Estimated by a model fitted to DFT

C in Fd-3m, Sn on C's site next to interstitial Li
functional: ML-estimated HSE
binding energy of the complex (positive means attraction) for (Sn_C–Li_i)^{+} formed from Sn_C^{0} + Li_i^{+}: 0.67 eV